ML estimates for possibly hypothetical materials (not calculations).

We ran ML-r²SCAN+rVV10 on C<sub>5</sub>H<sub>4</sub>NF [Fdd2, No. 43] and found that its dE_g/dP is -116 meV/GPa.

When BaPdF6 [Fm-3m] is calculated with ML-r²SCAN, the dE_g/dP is 25 meV/GPa.

When CaLaGa3Se7 [P1] is calculated with ML-r²SCAN, the dE_g/dP is -26 meV/GPa.

When Mo<sub>24</sub>Zn<sub>8</sub>O<sub>47</sub> [C2, No. 5] is calculated with ML-r²SCAN+U, the dE_g/dP is -7 meV/GPa.

When YZnSe<sub>2</sub>F [P4/nmm, No. 129] is calculated with ML-r²SCAN, the dE_g/dP is -42 meV/GPa.

We ran ML-r²SCAN on Cd<sub>2</sub>SrTe<sub>2</sub>O<sub>7</sub> [C2, No. 5] and found that its dE_g/dP is -47 meV/GPa.

When Bi<sub>2</sub>SeS<sub>2</sub> [P321, No. 150] is calculated with ML-r²SCAN, the dE_g/dP is -102 meV/GPa.

We ran ML-r²SCAN on Na3Ag3W2O6Cl6 [P1] and found that its dE_g/dP is -44 meV/GPa.

When KYW2O8 [C2/c] is calculated with ML-r²SCAN, the dE_g/dP is 1 meV/GPa.

We ran ML-r²SCAN+rVV10 on C<sub>8</sub>H<sub>12</sub>ZnN<sub>6</sub>O<sub>4</sub>S<sub>2</sub> [P2<sub>1</sub>/c, No. 14] and found that its dE_g/dP is -34 meV/GPa.

When Eu3Tm6Be3GaSiO17 [F222] is calculated with ML-r²SCAN (remark: 4f levels left out), the dE_g/dP is 1 meV/GPa.

When C<sub>14</sub>H<sub>12</sub>SN<sub>4</sub>O<sub>4</sub> [P3, No. 143] is calculated with ML-r²SCAN+rVV10, the dE_g/dP is -96 meV/GPa.

We ran ML-r²SCAN on Cs3Sr3LiTa2O11 [P-1] and found that its dE_g/dP is 18 meV/GPa.

When Ba<sub>2</sub>Ca<sub>2</sub>SiTe<sub>9</sub>Ir<sub>2</sub>Au<sub>2</sub> [P-1, No. 2] is calculated with ML-r²SCAN+rVV10, the dE_g/dP is -70 meV/GPa.

When BaP<sub>2</sub>SiO<sub>8</sub> [C2/m, No. 12] is calculated with ML-r²SCAN, the dE_g/dP is 71 meV/GPa.

We ran ML-r²SCAN+rVV10 on C<sub>16</sub>H<sub>8</sub>F<sub>2</sub>Co<sub>2</sub>Br<sub>4</sub>O<sub>2</sub> [P-1, No. 2] and found that its dE_g/dP is -10 meV/GPa.